Values estimated by a neural network for known or invented materials.

We ran ML-r2SCAN+rVV10 on ML ZrNCl supported on TaSe$_{2}$ and found that its unrelaxed W$_{sep}$ is 0.23 J m-2.

We ran an ML model of a learned potential on amorphous Si88Mg12 oxynitride with 21% N and found that its density (d) is 2.49 g/cm^3.

We ran ML-r2SCAN+rVV10 on RuAl(110) deposited on WSi$_{2}$(101) (molybdenum disilicide structure) (remark: this method failed a lab check) and found that its interface separation energy is 4.05 J m-2.

We ran ML-r²SCAN on Al$_{3}$Pd$_{2}$Sr$_{4}$ [C2/m] and found that its estimated energy gap is 0.00 eV.

We ran ML-r²SCAN on ErH2 on Ge(110) and found that its interface energy E$_{int}$ is 0.47 J m-2.

We ran ML-r²SCAN on La$_{2}$CaO$_{4}$ [Fd$\bar{3}$m] and found that its hole effective mass m$_{p}$* is 3.01 m_0.

We ran ML-r2SCAN+rVV10 with HSE06 band edges on ML ZrSe$_{2}$ supported on PtTe (remark: this method failed a lab check) and found that its n-type Schottky barrier is 0.24 eV.

When AuPt$_{2}$Pd$_{4}$AgSc$_{8}$ [P$\bar{6}$m2] is calculated with ML-r²SCAN, the estimated energy gap is 0.00 eV.

When amorphous W54Co40C6 is calculated with ML-r²SCAN (remark: a learned potential made the glass), the energy of formation is 0.31 eV/atom.

We ran ML-r2SCANh on Ga2S3 [P61] (remark: without LO-TO splitting) and found that its maximum zone-center phonon frequency (no LO-TO splitting) is 420 cm^-1.

When the orthorhombic Y$_{3}$TaO$_{7}$(100)/hexagonal MoTe$_{2}$(0001) interface is calculated with ML-r2SCAN+rVV10 with HSE06 band edges, the valence band offset of Y$_{3}$TaO$_{7}$ with respect to MoTe$_{2}$ is -0.88 eV.

When Fe$_{10}$Ga$_{2}$Al$_{3}$Se [P4/mmm] is calculated with ML-r²SCAN, the Drude plasma energy ħΩ_p is 3.53 eV.

We ran ML-r²SCAN on Ba2Sr3Ta10O30 [P1] and found that its estimated energy gap is 3.12 eV.

We ran ML-PBEsol on Sr3Ca9Mn4N12 [P4mm] and found that its electron-phonon resistivity at 300 K is 121 micro-ohm cm.

When Nb$_{3}$CuRbCl$_{9}$ [P$\bar{1}$] is calculated with ML-r2SCAN+rVV10 (remark: without LO-TO splitting), the maximum zone-center phonon frequency (no LO-TO splitting) is 376 cm^-1.

We ran ML-r2SCAN+D3 on amorphous Si–Sb–Te–Se (48 at.% Si, 20 at.% Sb, 15 at.% Te and 17 at.% Se) (remark: a learned potential made the glass) and found that its estimated electronic band gap ignoring tail states is 1.30 eV.

When Nb$_{2}$HfP$_{2}$O$_{12}$ [Cm] is calculated with ML-HSE06, the ε(0) is 13.8.

When Ga(010) on CaF2(110) (fluorite structure) is calculated with ML-r2SCAN+rVV10 with HSE06 band edges, the n-type Schottky barrier is 4.18 eV.

We ran ML-r2SCAN with HSE06's shift on amorphous Ge–Sb (44 at.% Ge and 56 at.% Sb) (remark: a learned potential made the glass; this method failed a lab check) and found that its estimated optical gap E$_{opt}$ from Tauc extrapolation is 0.27 eV.

We ran ML-r²SCAN on titanium dissolved at low concentration in Li [P6/mmm] and found that its heat of solution ΔH$_{sol}$ from the pure element is 1.03 eV.

When Sn$_{4}$MnHg$_{3}$Pd$_{8}$O$_{16}$ [Imm2] is calculated with ML-r²SCAN, the ΔH$_{f}$ is -0.99 eV/atom.

When amorphous Al$_{0.49}$Ta$_{0.34}$Si$_{0.17}$O$_{x}$ is calculated with ML-r²SCAN (remark: a learned potential made the glass), the estimated energy gap including band tails is 3.81 eV.

We ran ML-r²SCAN on Ca$_{6}$Y$_{2}$Zn$_{3}$Ge$_{4}$Au$_{10}$ [I$\bar{4}$m2] and found that its G is 29.8 GPa.

When the (Zr_Cd + Cd_Zr) defect complex in CdZr$_{3}$N [Pm$\bar{3}$m] (charge: 0) is calculated with ML-r²SCAN, the ΔE for site exchange of a nearby atom pair is 2.52 eV.